Estimates, from a fitted model

For each compound: ML-estimated work function [eV]; ML-estimated Debye characteristic temperature [K]; ML-estimated highest zone-centre phonon frequency [cm⁻¹]
Tl10Te3PbI24 | 5.1, 96.6, 160
Na2ZnAgC5S5N5 | 5.1, 207, 2000
BaPd6 | 4.0, 260, 240
Ca0.95Eu0.05 | 2.8, 215, 170
ZnAsS3 | 5.5, 245, 420
PdMnO2 (R-3m, rhombohedral) | 4.8, 393, 640
La1.6Nd0.4C2.566 (I-43d, cubic) | 2.3, 316, 1000
TbFe4Ge4B2 | 4.4, 438, 570